Predictions of a model fitted to DFT (not calculations):

When a neutral aluminum vacancy defect in tetragonal AgMg2AlTe4 in I-42m (Al-rich chemical potentials) is calculated with ML-r²SCAN+rVV10, the change in net magnetisation is 1.1 Bohr magnetons.
When a neutral zinc vacancy defect in tetragonal Be2ZnCaS4 in I-42m (Zn-rich chemical potentials) is calculated with ML-r2SCAN, the change in net magnetisation is 0.0 Bohr magnetons.
When a neutral titanium vacancy defect in monoclinic Hf2Ti4Al3C3 in C2/c (Ti-rich chemical potentials) is calculated with ML-r2SCAN, the change in net magnetisation is 0.0 Bohr magnetons.
We ran ML-r²SCAN+rVV10 on a neutral hafnium vacancy defect in tetragonal Sr2HfS4 in I4/mmm (Hf-rich chemical potentials) and found that its change in net magnetisation is 0.0 Bohr magnetons.
We ran ML-r2SCAN on a neutral B vacancy in LaBO3 in R-3c (B-rich) and found that its change in net magnetisation is 1.0 Bohr magnetons.
We ran ML-r2SCAN on a neutral barium vacancy defect in rhombohedral Ba4Nb2Fe3Rh2O7 in R3m (Ba-rich chemical potentials) and found that its change in net magnetisation is 0.0 Bohr magnetons.
We ran ML-r2SCAN on a neutral rhodium vacancy defect in monoclinic Co3Cu2Ni8Rh9 in Pm (Rh-rich chemical potentials) and found that its change in net magnetisation is -0.4 Bohr magnetons.
When a neutral oxygen vacancy defect in monoclinic BaSrCe2O6 in P21/m (O-rich chemical potentials) is calculated with ML-r2SCAN, the change in net magnetisation is 0.2 Bohr magnetons.
When a neutral phosphorus vacancy defect in cubic ordered GaSb0.125P0.875 in F-43m (P-rich chemical potentials) is calculated with ML-r2SCAN, the change in net magnetisation is 1.0 Bohr magnetons.
When a neutral nickel vacancy defect in orthorhombic GaNiGe2 in Cmcm (Ni-rich chemical potentials) is calculated with ML-r2SCAN, the change in net magnetisation is 0.0 Bohr magnetons.
We ran ML-r2SCAN on a neutral Mg vacancy in TiMg3 in P63/mmc (Mg-rich) and found that its change in net magnetisation is 0.1 Bohr magnetons.
We ran ML-r2SCAN on a neutral scandium vacancy defect in monoclinic Sc6N5 in C2/m (Sc-rich chemical potentials) and found that its change in net magnetisation is 0.0 Bohr magnetons.